Estimated by a model fitted to DFT

Formula & Symmetry & System & Theory & Remark & (-1/-2) level measured from the valence band maximum [eV] \\
\hline
monoclinic HfO2 & P21/c & Ni substituting for Hf and the Mg-on-Hf substitution side by side & ML-estimated HSE06 & shallow levels aren't counted & 1.71 \\